Surrogate-model predictions for known or invented materials:

Mg in Ag at 650 K
functional: ML-DFT-r2SCAN
free energy of solute segregation to grain boundaries: -0.13 eV

Al8In4Sn3Ge3Sb12 (P-3)
functional: ML-r2SCAN+rVV10
effective mass of holes: 0.35 m0

C3H7S3O5 (C2/c)
functional: ML-r2SCAN+rVV10
effective mass of electrons: 6.4 m0

Rb2UOCl5 (Pmc2_1)
functional: ML-r2SCAN+U+rVV10
effective mass of holes: 33 m0

junction between AlAs1−xPx (x = 0.1875) and InxAl1−xAs (x = 0.1875), pseudomorphic on GaAs0.3125P0.6875(001)
functional: ML-HSE06 + spin-orbit coupling
remark: this method failed a lab check
VBM of AlAs0.8125P0.1875 relative to In0.1875Al0.8125As: -0.30 eV

TlGe5AuS6O2 (C2/c), (11-1) face
functional: ML-DFT-r2SCAN
surface energy σ: 0.22 J m-2

Ba2CdSnO4 (C2)
functional: ML-DFT-r2SCAN
formation energy from the elements: -2.10 eV/atom

junction between Ge and InxGa1−xAs (x = 0.125), pseudomorphic on AlAs(001)
functional: ML-HSE06 + spin-orbit coupling
remark: this method failed a lab check
CBM of In0.125Ga0.875As relative to Ge: -0.14 eV